Estimates from a network trained on simulations for materials that may not exist:

## monoclinic HfTe3(001)/rhombohedral BaSiF6(11-20) interface
ML-r²SCAN+rVV10 with HSE06 band edges results
remark: this method failed a lab check
n-type SBH: 4.79 eV

## SnCs2Br4Cl2 (P21)
ML-r²SCAN+rVV10 results
valence-band hole effective mass: 2.20 m₀

## Rb3Mn2InAs2O10 (Cm)
ML-r²SCAN results
high-frequency dielectric constant ε∞ (r2SCAN): 3.13

## melt-quenched amorphous germanium-arsenic-selenium (33 at.% Ge, 18 at.% As and 49 at.% Se)
ML-r²SCAN+rVV10 results
remark: a learned potential made the glass
formation energy E_f: -0.11 eV per atom

## TiBiLaO6 (P312), Ti_i diffusion, ion charge: 2, path: the easiest
ML-r²SCAN+U on a learned potential's paths results
diffusion energy barrier: 1.65 eV

## RuPd15Sc2Hf2 (001) surface (I422)
ML-r²SCAN results
energy of adsorption of OH (r²SCAN meta-GGA): -0.38 eV

## Sc2Fe3Si (P3m1)
ML-r²SCAN, quasi-harmonic to first order results
mean linear thermal expansion coefficient at room temperature from r2SCAN: 10.0 10⁻⁶/K

## Li2IrK (F-43m), (100) surface
ML-r²SCAN+rVV10 results
WF: 2.33 eV

## Mg2BaN2 (P-3m1), native Mg interstitial
ML-r²SCAN with HSE06 band edges results
remark: further charges may be stable
(+/0) level relative to the valence band maximum: 2.24 eV

## C6H8CdN10O4 (C2/c)
ML-r²SCAN+rVV10 results
shear modulus of elasticity: 9.3 GPa

## In0.375Ga0.625As0.3125P0.6875/GaAs0.5625P0.4375 heterostructure grown on ZnSe0.9375Te0.0625(001)
ML-HSE06 + spin-orbit coupling results
remark: this method failed a lab check
valence-band edge of In0.375Ga0.625As0.3125P0.6875 above that of GaAs0.5625P0.4375: -0.16 eV

## InTa gate electrode on amorphous HfO2
ML-r²SCAN results
remark: a learned potential made the glass
unrelaxed Wad: 0.67 J m-2

## ordered AgAlTe1.5Se0.5 (101) surface (C2)
an ML model of the study of adsorption in HSE06 (starting from r²SCAN+rVV10's structures) results
adsorption energy E_ads of C at the HSE06 level: 4.51 eV

## GaHg2LiS4 (I-4)
ML-HSE results
predicted bandgap: 2.08 eV

## Al0.25Ga0.75As/Al0.6875Ga0.3125As heterostructure grown on GaAs(110)
ML-HSE06 + spin-orbit coupling results
remark: this method failed a lab check
valence-band edge of Al0.25Ga0.75As above that of Al0.6875Ga0.3125As: 0.26 eV

## NaNbO3/Sr0.5Pb0.5HfO3 heterostructure grown on BiYO3(001)
an ML model of a dielectric-dependent hybrid + spin-orbit coupling results
remark: this method failed a lab check
valence-band edge of NaNbO3 above that of Sr0.5Pb0.5HfO3: -0.36 eV